Estimates, from a fitted model

At 300 K, K2Mn0.9Y0.1O4 has an ML-estimated static dielectric constant of 9.1.
Specification: ML-estimated low-frequency dielectric constant of Ca4NdB3S10, 11.3
Summary
Sr4BiB3O10
ML-estimated low-frequency dielectric constant: 14.9